Estimates for ideal, clean interfaces

At the ML-predicted r2SCAN+rVV10 level, NdHg(111) [Pm-3m] deposited on LaSb(100) [Fm-3m] shows a work of separation per unit area of 1.28 J m⁻².